ML estimates for possibly hypothetical materials

Within ML-HSE, Cd3Rb2O4 (Cm, no. 8) is found to have an estimated band gap of 1.82 eV.

TiCu3CsSe4 (P2_1/m, no. 11) was studied in ML-HSE06+D3, where its estimated band gap equals 2.24 eV.

Within ML-HSE, ordered CaTe0.5S0.5 (R-3m, no. 166) is found to have an estimated band gap of 2.06 eV.

Within ML-HSE, Mo3Ni2Cs6Cl15O7 (P-1, no. 2) is found to have an estimated band gap of 1.62 eV.

Within ML-HSE, SnCdAg2Te4 (I-4, no. 82) is found to have an estimated band gap of 0.80 eV.

C18H22N4O4 (P-1) was studied in ML-QSGW, where its estimated band gap equals 5.92 eV.

Within ML-HSE, HfNiPO6 (P4_2nm, no. 102) is found to have an estimated band gap of 1.39 eV.

Within ML-HSE, Sr8Mn8O21 (C2) is found to have an estimated band gap of 2.61 eV.

Within ML-HSE, PaGdSr2O6 (Fm-3m, no. 225) is found to have an estimated band gap of 5.16 eV.

Al3ZnAg4La2 (P-4m2, no. 115) was studied in ML-HSE, where its estimated band gap equals 0.00 eV.

Within ML-HSE, MnNaCsAs2O6 (P2_1/c, no. 14) is found to have an estimated band gap of 4.42 eV.

Within ML-HSE, BaSiC3 (P6_3/mmc, no. 194) is found to have an estimated band gap of 0.00 eV.

Dy2Se2Te (Immm) was studied in ML-HSE (remark: 4f levels left out), where its estimated band gap equals 1.96 eV.

ZrMoO4 (I41/a) was studied in ML-HSE, where its estimated band gap equals 1.77 eV.

Cu7AgF12 (Im-3, no. 204) was studied in ML-HSE, where its estimated band gap equals 0.00 eV.

Within ML-HSE, PbHgIn2I4 (C2/m) is found to have an estimated band gap of 1.59 eV.

Within ML-HSE, Sn4NiCo10Ga3S10 (Pm, no. 6) is found to have an estimated band gap of 0.00 eV.

Within ML-HSE, Cs2C2O4 (P21/c) is found to have an estimated band gap of 5.79 eV.

Within ML-HSE, CrFeSrCaO6 (Pc, no. 7) is found to have an estimated band gap of 1.61 eV.

Hf2O3S (P4/nmm, no. 129) was studied in ML-HSE, where its estimated band gap equals 3.04 eV.

Within ML-GW (G0W0@r²SCAN), In2ZnTl2Li2S8 (Cm, no. 8) is found to have an estimated band gap of 2.19 eV.

Within ML-HSEsol, PbCd6Mg6As11Si24 (C2, no. 5) is found to have an estimated band gap of 0.19 eV.

Within ML-HSE06 with spin-orbit coupling, VTi4Se8 (C2/m, no. 12) is found to have an estimated band gap of 0.11 eV.

Ta4Zn3O13 (P-1, no. 2) was studied in ML-HSE, where its estimated band gap equals 4.99 eV.